Output of a DFT surrogate

orthorhombic La3NTe3(001) (Pnma, No. 62), from the bulk band edges by ML-HSE06 hybrid DFT → ionization potential 5.33 eV
Fm-3m Co(111) on I-42d ZnSiAs2(100) by ML-r2SCAN+rVV10 with HSE06 band edges (remark: this method failed a lab check) → electron barrier 1.29 eV
BiOI monolayer on a NiSi2 (110) electrode by ML-r2SCAN+rVV10 with HSE06 band edges (remark: this method failed a lab check) → electron barrier -0.22 eV
tetragonal RbYbSb (P4/nmm, No. 129) by ML-r2SCANh → electronic permittivity 5.89
O6H3N2SBr (Cm) by ML-HSE06 hybrid DFT → estimated band gap 4.29 eV
HoY3Ti4O14 (C2/c) by ML-r2SCAN meta-GGA → bulk modulus 193 GPa
amorphous Si62Cu38 oxide by ML-r2SCAN+rVV10 (remark: a learned potential made the glass) → Young's modulus 61 GPa
amorphous Mo92Si8 oxide by ML-r2SCAN with HSE06's shift (remark: a learned potential made the glass; this method failed a lab check) → estimated Tauc gap 3.92 eV
monoclinic Ta11PdSi24(100) (C2, No. 5) by ML-r2SCAN meta-GGA → surface energy 2.11 J/m2
interface between Sn (100) and MgF2 (100) by ML-r2SCAN+rVV10 (remark: this method failed a lab check) → work of separation 0.22 J/m²
Pb0.5Ba0.5SnO3/LuIn0.75Sc0.25O3 heterojunction, (001) orientation, at the in-plane lattice constant of K0.5Ag0.5TaO3 by an ML model of a dielectric-dependent hybrid+SOC (remark: this method failed a lab check) → electron barrier from the first layer into the second 2.18 eV
tetragonal Sc4Sn3Pd3 (P4/mmm, No. 123) by ML-r2SCAN meta-GGA → shear modulus 40.1 GPa
Zr(0001) on NbC(001) (rock salt structure) by ML-r2SCAN+rVV10 (remark: this method failed a lab check) → work of separation 3.59 J/m²
Zr4ZnIr10Ru3 (P63/mmc), (10-12) surface by ML-RPBE → adsorption energy of O by RPBE -0.94 eV
orthorhombic Co2Tl2O3Se2 (Imm2, No. 44) by ML-r2SCAN meta-GGA → bulk modulus 55 GPa
Im-3m Na (110)/Fm-3m LaN (100) interface by ML-r2SCAN+rVV10 with HSE06 band edges (remark: this method failed a lab check) → electron barrier -0.52 eV
Fm-3m Pt (100)/R3m InSe (0001) interface by ML-r2SCAN+rVV10 with HSE06 band edges (remark: this method failed a lab check) → electron barrier 0.25 eV
monoclinic CaLaNbO5 (Cc, No. 9) by ML-r2SCAN meta-GGA → formation energy -3.37 eV/atom
F-43m CdTe (100) deposited on Pm-3m CsHgF3 (100) by ML-r2SCAN+rVV10 (remark: this method failed a lab check) → work of separation 1.15 J/m²
film of P4/nmm NaMgAs (001) on C2/c CaGa4O7 (20-1), fit 2 by ML-r2SCAN+rVV10 with HSE06 band edges → valence offset (film less substrate) 2.89 eV
monoclinic Nb2WSe6 (C2/m, No. 12), Va_W^×, W-rich by ML-r2SCAN+rVV10 → formation energy 3.09 eV
RhAs2 (P21/c), C on As's site by ML-r2SCAN with HSE06 band edges (remark: further charges may be stable) → transition level above valence band (0/-1) 0.03 eV
tetragonal Sn2BiF (P4/nmm, No. 129) by ML-r2SCAN+rVV10 → shear modulus 17.0 GPa
PbTiO3/BaTiO3 on SrTiO3(001) by an ML model of a dielectric-dependent hybrid+SOC (remark: this method failed a lab check) → electron barrier from the first layer into the second -0.05 eV
monoclinic C10H16ZnIN4S2 (C2/c, No. 15) by ML-r2SCAN+rVV10 → hole mass 8.1 m_e
Al0.5Ga0.5As/Al0.0625Ga0.9375As0.8125Sb0.1875 on GaAs(110) by ML-HSE06+SOC (remark: this method failed a lab check) → electron barrier from the first layer into the second -0.26 eV
trigonal K2PtF6 (P-3m1, No. 164) by ML-r2SCAN meta-GGA → electron effective mass 4.0 m_e
trigonal BaTaSbO6 (P312, No. 149), F_O, in the growth that favours it most by ML-r2SCAN with HSE06 band edges (remark: further charges may be stable) → formation energy with Fermi level in mid gap -0.05 eV
K2HgO2 (I4/mmm), (001) surface by ML-r2SCAN+rVV10 → surface energy 0.38 J/m2
Hf2Cu in contact with AlP (001) by ML-r2SCAN with HSE06 band edges (remark: this method failed a lab check) → electron barrier 0.42 eV
tetragonal ScYAu4(113) (P4/mmm, No. 123) by ML-r2SCAN meta-GGA → work function 3.80 eV
film of Fm-3m CaF2 (110) on Im-3 IrP3 (100) by ML-r2SCAN+rVV10 with HSE06 band edges → valence offset (film less substrate) -4.59 eV